Surrogate-model predictions

Compound	Symmetry	Case	Functional	Remark	Result
ZnGaInO$_4$	No. 10	interstitial Ti (Ti$_{\mathrm{i}}$) diffusion, ordered crystalline, triply positive	ML-DFT-r2SCAN	-	migration barrier 1.34 eV
wurtzite GaN	P63mc	Re on Ga's site next to interstitial H	ML-estimated DFT-HSE06	shallow levels aren't counted	(+/2+) defect level above the top of the valence band 1.57 eV
AlN	-	Al-Y pair (Al$_{\mathrm{i}}$–Y$_{\mathrm{Al}}$)	ML-estimated DFT-HSE06	-	binding energy of the complex (positive if bound) for Y$_{\mathrm{Al}}$ (q = 0) + Al$_{\mathrm{i}}$ (q = +1) → (Y$_{\mathrm{Al}}$–Al$_{\mathrm{i}}$) (q = +1) 0.51 eV
ordered Hf$_{0.5}$Zr$_{0.5}$O$_2$	No. 7	N-Zn pair (N$_{\mathrm{i}}$–Zn$_{\mathrm{Zr}}$), compositionally ordered alloy	ML-DFT-HSE06	-	binding energy of the complex (positive if bound) for Zn$_{\mathrm{Zr}}$ (q = 0) + N$_{\mathrm{i}}$ (q = +3) → (Zn$_{\mathrm{Zr}}$–N$_{\mathrm{i}}$) (q = +3) 2.7 eV
wurtzite BeO	No. 186	Sr-Fe pair (Sr$_{\mathrm{Be}}$–Fe$_{\mathrm{Be}}$)	estimated DFT-HSE06	-	binding energy of the complex (positive if bound) for Fe$_{\mathrm{Be}}$ (q = 0) + Sr$_{\mathrm{Be}}$ (q = 0) → (Fe$_{\mathrm{Be}}$–Sr$_{\mathrm{Be}}$) (q = 0) 0.28 eV
rutile SnO$_2$	No. 136	Si-Ba pair (Si$_{\mathrm{Sn}}$–Ba$_{\mathrm{Sn}}$)	surrogate DFT-HSE06	-	binding energy of the complex (positive if bound) for E$_F$ = E$_v$ + E$_g$/2 1.03 eV
ceria (CeO$_2$)	No. 225	C-vacancy pair (C$_{\mathrm{i}}$–Va$_{\mathrm{O}}$)	ML-DFT-HSE06	-	binding energy of the complex (positive if bound) for neutral pair from neutral constituents 2.02 eV
sapphire (Al$_2$O$_3$)	-	O-Zn pair (O$_{\mathrm{i}}$–Zn$_{\mathrm{Al}}$)	ML-DFT-HSE06	shallow levels aren't counted	(+/2+) defect level above the top of the valence band 0.16 eV